Estimates, from a fitted model

Columns: ML-estimated energy gap [eV]; ML-estimated Debye temperature [K]; ML-estimated energy of formation [eV/atom]; ML-estimated volume modulus [GPa]
Mg0.59Mn0.41GeN2, 2.9 577 -0.63 160
Al(TaO3)3, 4.3 475 -3.13 200
Li2CdGeTe4, 1.1 177 -0.57 30
Pb0.9Hg0.1Te0.55Se0.35S0.1 (Fm-3m, #225), 0.33 158 -0.38 43
InBi2AsO6, 2.8 267 -1.42 73
Ge2SiS4, 2.5 243 -0.51 21
Co9Cu2As5O25, 2.5 432 -1.41 110
Mn0.9Hf0.1Fe2O4 (Fd-3m, #227), 1.6 499 -1.89 160
Ni0.99Sr0.01H4SeO6, 4.1 407 -1.04 44
ZrN2, 2.1 712 -1.27 280
EuMnSiSe4 (Ama2, #40), 2.2 208 -1.19 40
KTlO2, 2.5 290 -1.21 80
GdB(NbO4)2, 4.5 463 -3.12 170
CaGeP2Se8, 2.0 192 -0.54 26
ErBiO3 (Pnma, #62), 2.8 299 -2.56 100
La1.63Ba0.37NiO4 (I4/mmm), 3.2 381 -2.93 130
La0.04In1.96O3, 3.5 418 -1.94 180
K8.8Na0.2Sb13S24, 1.9 184 -0.70 19
Cu0.8Au0.2GaTe2, 1.1 217 -0.34 51
Li2SrGe0.9Sn0.1S4, 3.6 319 -1.43 43
Bi2Te0.35Se2.65 (R-3m, #166), 0.30 177 -0.28 42
LiGdS2, 3.4 298 -2.07 50
Ge0.53Sn0.47O2, 4.0 617 -1.96 220
Na2Gd2Sb2Se9, 1.2 189 -1.06 36
Ni3PO5F, 4.5 547 -1.93 140
RbSb2AgS4, 2.0 174 -0.51 20
Pr2MnCoO6 (P21/c, #14), 1.2 410 -2.80 160
TlTmTe2, 1.0 156 -1.12 33
Yb(BiS2)2, 0.9 193 -0.93 52
Cs2Ga1.5Cr0.5S5, 2.0 190 -1.16 23
Ag2MgSnTeSe3 (Cm, #8), 1.3 174 -0.50 42
Rb6InAs3S14, 2.4 178 -0.81 16